Task: estimate the ML-hybrid DFT (HSE06) result for rhombohedral Ba₃MgSrTe₅ (space group R-3m).
Answer: optical dielectric constant 5.75

Task: estimate the ML-r²SCAN+U+rVV10 and HSE06 result for AgCrBr4 (space group P2/m).
Answer: optical dielectric constant 4.72

Q: What does ML-r²SCAN+U and HSE06 give for cubic Al₄CoNaNi₄O₁₆ (space group Ia-3)?
A: The optical dielectric constant is 6.60.

Q: What does ML-hybrid DFT (HSE06) give for monoclinic AgBaS₃Sc (space group P2₁/m)?
A: The optical dielectric constant is 5.91.

Q: What does ML-hybrid DFT (HSE06) give for Lu15ScO24 (space group C2)?
A: The optical dielectric constant is 3.63.

Task: estimate the ML-DFT (r2SCAN) result for triclinic Al₂Be₂O₁₃Sr₄Y₂ (space group P1).
Answer: electronic dielectric permittivity ε_el (r2SCAN meta-GGA) 3.54

Q: What does ML-r²SCAN and r²SCAN+rVV10 give for Rb3K5Br8 (space group R-3m)?
A: The optical dielectric constant is 2.47.

Task: estimate the ML-DFT (r2SCAN) result for orthorhombic AgCaRhS₃ (space group C222₁).
Answer: electronic dielectric permittivity ε_el (r2SCAN meta-GGA) 11.8

Q: What does ML-hybrid DFT (HSE06) give for KMgSbTe3 (space group P21/m)?
A: The optical dielectric constant is 8.4.

Q: What does ML-hybrid DFT (HSE06) give for orthorhombic PdRb₂Sb₂ (space group Cmcm)?
A: The optical dielectric constant is 7.74.

Q: What does ML-DFT (r2SCAN) give for monoclinic La₂O₇W (space group C2/c)?
A: The electronic dielectric permittivity ε_el (r2SCAN meta-GGA) is 4.30.

Task: estimate the ML-hybrid DFT (HSE06) result for monoclinic BaMnO₆Ru (space group P2₁).
Answer: optical dielectric constant 6.17

Task: estimate the ML-DFT (r2SCAN) result for Al2SiO4 (space group Ama2).
Answer: optical dielectric constant 2.78

Task: estimate the ML-hybrid DFT (HSE06) result for monoclinic Ag₃InO₈P₂ (space group C2/m).
Answer: optical dielectric constant 3.39

Q: What does ML-hybrid DFT (HSE06) give for RbReO4 (space group Pnma)?
A: The optical dielectric constant is 2.49.

Q: What does ML-DFT (r2SCAN) give for monoclinic BiNaSSe (space group Pm)?
A: The electronic dielectric permittivity ε_el (r2SCAN meta-GGA) is 9.0.

Task: estimate the ML-hybrid DFT (HSE06) result for triclinic Au₂MgS₂ (space group P-1).
Answer: optical dielectric constant 6.75

Task: estimate the ML-r²SCAN and r²SCAN+rVV10 result for rhombohedral InS₆ScY₂ (space group R3).
Answer: optical dielectric constant 6.63

Q: What does ML-r²SCAN and r²SCAN+rVV10 give for orthorhombic S₅Sm₂Th (space group Pnma)?
A: The optical dielectric constant is 7.23.

Q: What does ML-hybrid DFT (HSE06) give for CrAlWO6 (space group P42nm)?
A: The optical dielectric constant is 4.96.

Q: What does ML-DFT (r2SCAN) give for monoclinic AlIn₂NdO₆ (space group C2/c)?
A: The electronic dielectric permittivity ε_el (r2SCAN meta-GGA) is 3.98.

Q: What does ML-r²SCAN and r²SCAN+rVV10 give for monoclinic Rb₂SeTe₂Ti (space group C2/c)?
A: The optical dielectric constant is 5.78.

Q: What does ML-hybrid DFT (HSE06) give for AuGaO2 (space group R-3)?
A: The optical dielectric constant is 6.18.

Task: estimate the ML-DFT (r2SCAN) result for monoclinic CsO₈RuS₂ (space group C2).
Answer: optical dielectric constant 3.30